ML estimates for known or invented materials.

Calculations on the B1 potassium iodide (100)/orthorhombic zinc monoantimonide (100) interface with ML-r2SCAN+rVV10 with HSE06 band edges yield a valence band offset (KI relative to ZnSb) of -1.70 eV.
Calculations on Ca2YBiO6 [R-3] with ML-HSE06 hybrid DFT yield an electronic part of the relative permittivity (εel) of 3.85.
With ML-r2SCAN meta-GGA, we obtain for the Se4Ni5Al10 (120) surface [P4/m] a surface energy γ of 0.67 J m⁻².
With ML-r2SCAN meta-GGA, we obtain for La2Re3B7 [Pcca] a plasma frequency of 1.85 eV.
With ML-r2SCAN+D4, we obtain for CdTe2BrCl [C2/m] an incompressibility of 22.2 GPa.
With ML-DFT (PBEsol), we obtain for C1b MnPtSb a resistivity ρ at 300 K of 13.4 μΩ cm.
With ML-GW (G0W0@r2SCAN), we obtain for cuprous aluminum tetrabromide [P-42c] a predicted band gap of 4.33 eV.
Calculations on Pd9InGa2 [P4/mmm] with ML-r2SCAN meta-GGA yield a shear modulus G of 41.6 GPa.
Calculations on Lu6MoO12 [I4] with ML-r2SCAN meta-GGA yield a me* of 8.9 m₀.
With ML-r2SCAN meta-GGA, we obtain for Co4InAs3 [Imm2] a plasma frequency of 2.45 eV.
With ML-r2SCAN meta-GGA, we obtain for Sr3Rh2Zn [P4/mmm] a plasma frequency of 3.72 eV.
With ML-r2SCAN meta-GGA, we obtain for largely disordered PtPd on a-ZrO2 (remark: a learned potential made the glass; this method failed a lab check) a WF_eff of 5.14 eV.
Calculations on 4H-SiC(000-1) with a TaIr3 overlayer with ML-r2SCAN meta-GGA yield an interfacial energy σ of 1.47 J m⁻².
With ML-r2SCAN+rVV10, we obtain for C12H12O7 [P-1] a hole mass of 9.8 m₀.
With ML-r2SCAN with HSE06 band edges, we obtain for F on O's site in Ga3AlO6 [R-3] (in the growth that favours it most) (remark: further charges may be stable) a defect formation energy E^f for a mid-gap Fermi level of -0.37 eV.
With ML-r2SCAN meta-GGA, we obtain for the CuAg5 (103) surface [P4/mmm] a surface energy γ of 1.04 J m⁻².
Calculations on the Ho4Te2SeS3 (010) surface [Immm] with an ML model of the study of adsorption in HSE06 (starting from r2SCAN's structures) yield an O adsorption energy (HSE06) of 0.89 eV.
Calculations on the In0.1875Al0.125Ga0.6875As–Al0.6875In0.3125As heterointerface on a (110) GaAs substrate with ML-HSE06 + spin-orbit coupling (remark: this method failed a lab check) yield a valence band offset (In0.1875Al0.125Ga0.6875As relative to In0.3125Al0.6875As) of 0.23 eV.
Calculations on RbTeF5 [Pbcm] with ML-r2SCAN meta-GGA (remark: without LO-TO splitting) yield a highest phonon wavenumber at q = 0 (without LO–TO splitting) of 612 cm-1.
Calculations on P4/mmm TaRu(101) on P-4m2 AlGaAs2(001) [zincblende (100)] with ML-r2SCAN+rVV10 (remark: this method failed a lab check) yield a work of separation per unit area of 2.27 J m⁻².
With ML-r2SCAN meta-GGA, we obtain for the (101) surface of MnFe5Al2 [P4/mmm] a WF of 4.03 eV.
Calculations on the cubic sodium fluoride (100)/kesterite CZTS(100) interface with ML-r2SCAN+rVV10 with HSE06 band edges yield a valence band offset (NaF relative to Cu2ZnSnS4) of -1.93 eV.
With ML-r2SCAN meta-GGA, we obtain for a single copper impurity atom in indium metal [Fd-3m] a solution energy E_sol (elemental solute reference) of 0.82 eV.
With ML-r2SCAN meta-GGA, we obtain for Re3Fe2B [P63/mmc] an average linear thermal expansion coefficient at 300 K of 6.4 ×10⁻⁶ K⁻¹.
With ML-HSE06 hybrid DFT, we obtain for the (10-10) surface of CuI [P63mc] (from the bulk band edges) an ionization potential of 5.60 eV.
With ML-r2SCAN+U, we obtain for Ti4Be2O [Fd-3m] a shear modulus G of 87 GPa.
With ML-r2SCAN+rVV10 with HSE06 band edges, we obtain for interstitial Zn in HgZn3Se4 [Pmn21] (in the growth that favours it most) (remark: further charges may be stable) a defect formation energy E^f for a mid-gap Fermi level of 1.88 eV.
With ML-r2SCAN meta-GGA, we obtain for Y4AsSe3 [Cmmm] (remark: without LO-TO splitting) a highest phonon wavenumber at q = 0 (without LO–TO splitting) of 229 cm-1.
With ML-r2SCAN meta-GGA, we obtain for Li4ThTe4 [P-3m1] a low-frequency dielectric constant of 11.0.
Calculations on Im-3m Mo(100) on P42/mnm TaO2(100) with ML-r2SCAN+rVV10 (remark: this method failed a lab check) yield a work of separation per unit area of 2.90 J m⁻².
Calculations on MgHfSiS5 [P1] with ML-r2SCAN meta-GGA yield an incompressibility of 25.5 GPa.
Calculations on Sr3Sc3AlSi2 [Fmmm] with ML-r2SCAN meta-GGA yield an incompressibility of 42.8 GPa.